Values estimated by a neural network for real and hypothetical materials.

Crystal; Symmetry; Method; ωp [eV]
UMn4Al8; I4/mmm; ML-r²SCAN; 2.50
Hf₆Mo₇P₁₀N; No. 99; ML-r²SCAN; 3.01
SrTaIn6; P4/mmm; ML-r²SCAN; 3.80
Na₇CN₂; No. 12; ML-r²SCAN; 3.89